{"formula": "Sr₀.₅₁Si₀.₃₆Al₀.₁₃O₁.₄₃ glass", "xc": "an ML model of a learned potential", "density [g cm⁻³]": 3.64}
{"formula": "As₀.₃₄Te₀.₃Sb₀.₂₂Se₀.₁₄ glass", "xc": "an ML model of a learned potential", "density [g cm⁻³]": 5.39}
{"formula": "silicon aluminum oxynitride glass (Si₀.₆₆Al₀.₃₄O₁.₀₃₂N₀.₅₃₂)", "xc": "an ML model of a learned potential", "density [g cm⁻³]": 2.71}
{"formula": "amorphous Sb37S63", "xc": "an ML model of a learned potential", "density [g cm⁻³]": 3.96}
{"formula": "amorphous Si51Ta32Al17 oxynitride with 13% N", "xc": "an ML model of a learned potential", "density [g cm⁻³]": 4.09}
{"formula": "Si₀.₇₇Ti₀.₁₃La₀.₁Ox glass", "xc": "an ML model of a learned potential", "density [g cm⁻³]": 2.68}
{"formula": "Se₀.₄₈As₀.₄₃Te₀.₀₉ glass", "xc": "an ML model of a learned potential", "density [g cm⁻³]": 4.42}
{"formula": "amorphous Ge32Sb16Al12Se40", "xc": "an ML model of a learned potential", "density [g cm⁻³]": 4.72}